Estimates for ideal, clean interfaces

Pm-3m LaPd3(111) on P6322 Ni3N(0001)
functional: ML-r2SCAN+rVV10
work of separation (WoS): 3.3 J m⁻²

Im-3m Na(111) on Fm-3m Cu(100)
functional: ML-r2SCAN+rVV10
work of separation (WoS): 1.23 J m⁻²

rock-salt GdSb(100)/cubic CdSe(100) stack
functional: ML-r2SCAN+rVV10
remark: this method failed a lab check: work of separation
work of separation (WoS): 0.96 J m⁻²

body-centered tetragonal In(101)/tetragonal Na2HgO2(001) stack
functional: ML-r2SCAN+rVV10
remark: this method failed a lab check: work of separation
work of separation (WoS): 0.45 J m⁻²

cubic YB6(111)/cubic CoSi2(111) stack
functional: ML-r2SCAN+rVV10
work of separation (WoS): 2.28 J m⁻²

film of Ag(001) on TiO2(110) (brookite type)
functional: ML-r2SCAN+rVV10
remark: this method failed a lab check: a work of adhesion's change between two substrates
interfacial cleavage energy: 0.77 J m⁻²

I4/mcm CuAl2(101) on P-6m2 MoP(0001)
functional: ML-r2SCAN+rVV10
work of separation (WoS): 4.13 J m⁻²

hexagonal Pt2Ge(11-21)/tetragonal PdHg(101) stack
functional: ML-r2SCAN+rVV10
work of separation (WoS): 2.47 J m⁻²

fcc Ag(100)/PbFCl-type NdSF(001) stack
functional: ML-r2SCAN+rVV10
remark: this method failed a lab check: work of separation
work of separation (WoS): 1 J m⁻²

fluorite-type HgF2(100)/monoclinic Sb2AsS2(20-1) stack
functional: ML-r2SCAN+rVV10
work of separation (WoS): 0.66 J m⁻²

cubic Mo3Ge(111)/orthorhombic CaSO4(100) stack
functional: ML-r2SCAN+rVV10
remark: this method failed a lab check: work of separation
work of separation (WoS): 0.81 J m⁻²

Fm-3m Al(110) on P6/mmm YSi2(10-11)
functional: ML-r2SCAN+rVV10
work of separation (WoS): 1.4 J m⁻²

cubic MgPd(110)/cubic TiW(100) [bcc (100)] stack
functional: ML-r2SCAN+rVV10
work of separation (WoS): 3.06 J m⁻²

zinc-blende AlSb(100)/cubic Li2Se(110) stack
functional: ML-r2SCAN+rVV10
work of separation (WoS): 0.59 J m⁻²

fcc Pd(100)/1T-PdTe2(0001) stack
functional: ML-r2SCAN+rVV10
work of separation (WoS): 2.48 J m⁻²

I4/m Zr5Te4(110) on P-3m1 Co2AlSi2(11-20)
functional: ML-r2SCAN+rVV10
work of separation (WoS): 1.38 J m⁻²

α-Pt2Si(112)/perovskite GdScO3(110) stack
functional: ML-r2SCAN+rVV10
remark: this method failed a lab check: work of separation
work of separation (WoS): 1.32 J m⁻²

P63/mmc Dy(0001) on Pm-3m YMg(111)
functional: ML-r2SCAN+rVV10
work of separation (WoS): 2.03 J m⁻²

orthorhombic PtGe2(010)/rhombohedral Al2O3(0001) stack
functional: ML-r2SCAN+rVV10
remark: this method failed a lab check: work of separation
work of separation (WoS): 0.73 J m⁻²

hexagonal Ti3Se4(10-10)/fcc Rh(111) stack
functional: ML-r2SCAN+rVV10
work of separation (WoS): 2.39 J m⁻²

hexagonal Nb2AlC(0001)/fcc Pt(100) stack
functional: ML-r2SCAN+rVV10
work of separation (WoS): 6.56 J m⁻²

I41/amd Sn(101) on Pmc21 ScAlN2(010) [wurtzite (10-10)]
functional: ML-r2SCAN+rVV10
remark: this method failed a lab check: work of separation
work of separation (WoS): 1.65 J m⁻²

fcc Th(100)/C15 ZrW2(100) stack
functional: ML-r2SCAN+rVV10
work of separation (WoS): 3.63 J m⁻²

rhombohedral RbSmS2(10-14)/hexagonal SrAgP(10-10) stack
functional: ML-r2SCAN+rVV10
work of separation (WoS): 0.69 J m⁻²